Provenance: each value below was estimated by a machine-learned model emulating the named method, and none was calculated or measured. Some random noise has been added.

In this work, the solute segregation energy (energy with the dopant at its preferred interface site less that with it in the semiconductor) for tellurium on a host lattice site at the plane of contact between Ir (fcc) and SiGe(110) (remark: an idealized interface) at the surrogate r²SCAN level is -2.1 eV.
The surrogate HSE result for the Eb for neutral pair from neutral constituents (> 0 is attractive) of the Br–Ba complex (Br_Si–Ba_Ge) in zinc-blende Si0.5Ge0.5 (No. 216, an ordered alloy) is about 3.1 eV.
Going by surrogate HSE, the sequential binding energy (energy with which the preformed neutral cluster holds one further neutral interstitial) for the Mo_i defect attached to the Bi4V cluster in germanium should be 0.51 eV.
The binding energy (positive if they attract) (between neutral defects) that surrogate HSE assigns to interstitial Pd next to interstitial W in zinc-blende SiGe (F-43m, an ordered alloy) is 0.8 eV.
Entry for a single sulfur atom replacing Si where PdGa₅ meets Si(001) (remark: an idealized interface): surrogate r²SCAN segregation energy (final minus initial energy as the dopant leaves the semiconductor interior for the best interface site) = about -2.66 eV.
Estimated relaxed film-substrate work of separation for the Co(0001)/Al-terminated V₂AlC(0001) (211 MAX structure) interface after the addition of an amount of oxygen equivalent to 2/3 ML (remark: this method has passed no lab check, and failed one on pairs that react) (surrogate r2SCAN+rVV10): 1.46 J m⁻².
[surrogate r²SCAN] The bulk-to-interface segregation energy for one gold atom in an interstitial position at the interface of HfIr₃ on SiGe(110) (remark: an idealized interface) is -1.6 eV.
For reference, the surrogate HSE binding energy (positive if they attract) (between neutral defects) for a Li interstitial adjacent to a Mo dopant on an Al site in rhombohedral perovskite lanthanum aluminium oxide is 0.6 eV.
Applied to a defect pair of Cd-site Co and Al in an interstitial position in CdTe (cadmium telluride), surrogate HSE gives the binding energy of the complex (energy cost of separating the pair) for neutral defects as about 1.8 eV.
Checked the surrogate r²SCAN interfacial segregation energy (energy at the preferred interface site, taking the semiconductor interior as zero) for lithium at an interstitial site at the junction of amorphous Sc₀.₉Hf₀.₁O₁.₅₅ and Si(001) (remark: an idealized interface; a learned potential made the glass) and got -1.9 eV.
For the Au(111)/NbN(001) (rock salt structure) interface with an amount of silicon equivalent to 0.81 ML (remark: this method has passed no lab check, and failed one on pairs that react), surrogate r2SCAN+rVV10 gives the impurity-modified work of separation as 1.93 J m⁻².
Surrogate r²SCAN interfacial segregation energy (energy at the preferred interface site, taking the semiconductor interior as zero) for an interface between amorphous Y₂Zr₂O₇ and Si₃Ge(001) containing aluminum at a site normally held by Si (remark: an idealized interface; a learned potential made the glass): about -1.0 eV.
The predicted relaxed separation work (lower of the values for leaving the impurity on the film or on the substrate) for the Sn(100)/HfGeO₄(001) (scheelite structure) junction incorporating 3.2 atoms of sulfur per square nanometre (remark: this method failed a lab check: a work of adhesion's change between two substrates), using surrogate r2SCAN+rVV10, is 0.48 J m⁻².
The surrogate r²SCAN prediction for the best-site segregation energy (interface minus semiconductor interior) of the fluorine interstitial at the TiIr (relaxed from COD 1523519)/Ge(001) interface (remark: an idealized interface) is -1.8 eV.
